Estimates, from a fitted model

Table. ML-estimated enthalpy of formation from the elements [eV/atom].
AgCu$_{3}$S$_{2}$ is -0.22
ScI$_{3}$ is -1.4
Sr$_{3}$La$_{4}$O$_{9}$ is -3.5
MnB2O4 is -2.6
trigonal Y$_{2}$SeO$_{2}$ [P$\bar{3}$m1] is -3.6
Cr1.7Ga0.3O3 is -2.4
EuCr$_{6}$S$_{8}$ is -1.1
LaNi4SbP9 is -0.53
CeGeO4 is -2.8
Co(AlSe$_{2}$)$_{2}$ is -0.9
SmAgGe is -0.68
ZnSiF6 is -3.2
HfAl1.13Zn1.87 is -0.42
HoBrO is -3.3
SbI is -0.20
orthorhombic CsBCl$_{4}$ [Pnma] is -1.6
rhombohedral F$_{6}$MgSn [R$\bar{3}$] is -3.2
KTl is -0.21
PIr2Pd is -0.35
ZnPb$_{3}$ is 0.02
Bi$_{2}$SBr$_{2}$O$_{11}$ is -0.67
EuAl$_{3}$ is -0.35
Mo0.81Pt0.19 is -0.08
DySe is -2.1